Source of all values: a machine-learned model estimating the named method's output, not calculations or measurements. Some random noise has been added.

The work of separation (relaxed, with the impurity staying on whichever surface gives the lower energy) for a film of Sb(0001) on X1 oxyorthosilicate-type La2SiO5(100) with an amount of C equivalent to 1/3 ML at the interface (remark: not checked against measurements), according to estimated r2SCAN, is 0.56 J/m2.
Checked the estimated r2SCAN+rVV10 relaxed adhesion energy (work per area to split the interface, minimized over which surface keeps the impurity) for Os(0001) on NiGe(111) (MnP structure) with Ti impurities at 1.3e15 cm⁻² where the two meet (remark: this method has passed no lab check, and failed one on pairs that react) and got 4.1 J/m2.
Property: relaxed separation work; system: a layer of Co(0001) on a substrate of Ta-ended TaN(10-11) (tungsten carbide structure) with 1.4e15 atoms/cm² of S sandwiched between them (remark: this method has passed no lab check, and failed one on pairs that react); estimated r2SCAN+rVV10 value: 2.33 J/m2.
The value we adopt for the estimated r2SCAN relaxed separation work (lower of the values for leaving the impurity on the film or on the substrate) of the NiAl(110)/rhenium diboride-type ReB2(10-10) junction incorporating 3.5 atoms of C per square nanometre (remark: not checked against measurements) is 2.8 J/m².
For a system consisting of Pt(111) on rutile-type GeO2(101) with 1.3e15 atoms/cm² of H between them (remark: this method failed a lab check: a work of adhesion's change between two substrates), the estimated r2SCAN+rVV10 relaxed work of separation (cost per unit area of detaching the film, with the impurity on the more favourable face) is 0.56 J/m².
Evaluating the interfacial work of separation for an interface holding O at 2/3 monolayer coverage between Co(0001) and ZrO2(001) (tetragonal zirconia structure) (remark: not checked against measurements) with estimated r2SCAN gives about 0.05 J/m2.
This section concerns the interface between Ir(111) and baddeleyite-type ZrO2(-111) containing an amount of F equivalent to 0.43 ML (remark: not checked against measurements), whose work of separation after relaxation in estimated r2SCAN is 1.4 J/m².
